Machine-learning estimates, not calculations

* monoclinic HfO2, nearest-neighbour configuration of the Al_Hf substitutional defect and an interstitial O atom: ML-predicted HSE06 binding energy (positive if they attract) (Al_Hf(0) + O_i(+2) → Al_Hf–O_i(+2)) 1.24 eV
* baddeleyite (ZrO2), Nb on the Zr sublattice in the first coordination shell of a single Ta atom replacing Zr: ML-predicted HSE06 (remark: shallow levels aren't counted) 0/-1 level, VBM-referenced 4.74 eV
* w-AlN, complex of an Ag_Al substitution and gallium on the aluminum site: ML-predicted HSE06 binding energy (positive if they attract) (Fermi level at the conduction band's bottom) -0.03 eV
* diamond (C), Pt on C's site next to interstitial H: surrogate HSE06 (remark: shallow levels aren't counted) distance of the 0/-1 level below the conduction band 2.38 eV
* silicon, Bi_Si-Na_Si complex: surrogate HSE06 binding energy (positive if they attract) (Bi_Si(+1) + Na_Si(0) → Bi_Si–Na_Si(+1)) 0.73 eV
* theta-Al2O3 (space group C2/m), one Si atom in place of a host Al atom and interstitial Co on neighbouring sites: estimated HSE06 complex binding energy, Si_Al(+1) + Co_i(+2) → Si_Al–Co_i(+3) -1.14 eV
* 4H-SiC, Be on the C site paired with Y replacing a C atom: surrogate HSE06 (remark: shallow levels aren't counted) transition level for +1/0 relative to the VBM 1.46 eV